# ML estimates for materials that may not exist (not calculations)

With ML-r2SCAN, we obtain for tungsten-cobalt-boron glass (33 at.% W, 14 at.% Co and 53 at.% B) (remark: a learned potential made the glass) a bond length averaged over all bonds of 2.39 Å. With ML-r2SCAN+rVV10, we obtain for Si-Ta-B-O glass (cation ratio Si:Ta:B = 56:41:3) (remark: a learned potential made the glass) a bond length averaged over all bonds of 1.77 Å. Calculations on silver-selenium glass (13 at.% Ag and 87 at.% Se) with ML-r2SCAN+rVV10 (remark: a learned potential made the glass) yield a bond length averaged over all bonds of 2.50 Å. With ML-r2SCAN, we obtain for glassy cobalt-aluminum-tungsten-boron (51 at.% Co, 7 at.% Al, 6 at.% W and 36 at.% B) (remark: a learned potential made the glass) a bond length averaged over all bonds of 2.35 Å. With ML-r2SCAN+rVV10, we obtain for Al34.9Zr3.7Si2.9O43.8N14.6 glass (remark: a learned potential made the glass) a bond length averaged over all bonds of 1.86 Å. With ML-r2SCAN+rVV10, we obtain for amorphous Al79Ba21 oxynitride with 32% N (remark: a learned potential made the glass) a bond length averaged over all bonds of 2.16 Å. With ML-r2SCAN+rVV10, we obtain for Mg-Hf-Ta-Pb-O glass (cation ratio Mg:Hf:Ta:Pb = 33:27:27:13) (remark: a learned potential made the glass) a bond length averaged over all bonds of 2.10 Å. Calculations on B-Ta-Zr-O glass (cation ratio B:Ta:Zr = 61:33:6) with ML-r2SCAN+rVV10 (remark: a learned potential made the glass) yield a bond length averaged over all bonds of 1.71 Å. With ML-r2SCAN+rVV10, we obtain for Y43.8O37.1N19.1 glass (remark: a learned potential made the glass) a bond length averaged over all bonds of 2.30 Å. Calculations on amorphous Hf61Zr34Si5 oxide with ML-r2SCAN+rVV10 (remark: a learned potential made the glass) yield a bond length averaged over all bonds of 2.10 Å. Calculations on glassy iron-cobalt-tantalum (76 at.% Fe, 12 at.% Co and 12 at.% Ta) with ML-r2SCAN (remark: a learned potential made the glass) yield a bond length averaged over all bonds of 2.63 Å. Calculations on iron-silicon-phosphorus glass (42 at.% Fe, 9 at.% Si and 49 at.% P) with ML-r2SCAN (remark: a learned potential made the glass) yield a bond length averaged over all bonds of 2.40 Å. With ML-r2SCAN+rVV10, we obtain for germanium-antimony-tellurium-sulfur glass (6 at.% Ge, 13 at.% Sb, 54 at.% Te and 27 at.% S) (remark: a learned potential made the glass) a bond length averaged over all bonds of 2.63 Å. Calculations on glassy manganese-cobalt-hafnium (50 at.% Mn, 39 at.% Co and 11 at.% Hf) with ML-r2SCAN (remark: a learned potential made the glass) yield a bond length averaged over all bonds of 2.69 Å. Calculations on boron-carbon-oxygen-hydrogen glass (63 at.% B, 19 at.% C, 5 at.% O and 13 at.% H, 2.474 g/cc) with ML-r2SCAN+rVV10 (remark: a learned potential made the glass) yield a bond length averaged over all bonds of 1.69 Å. With ML-r2SCAN+rVV10, we obtain for germanium-antimony-selenium glass (31 at.% Ge, 48 at.% Sb and 21 at.% Se) (remark: a learned potential made the glass) a bond length averaged over all bonds of 2.68 Å.